Q: What does ML-DFT-r2SCAN give for a (101̄0)-oriented surface of CeCuIn in P6̄2m?
A: The electron work function is 3.0 eV.

Q: What does ML-DFT-HSE06 give for AcTaO₄ in P2₁/c (remark: without LO-TO splitting)?
A: The highest Γ-point phonon frequency is 867 cm^-1.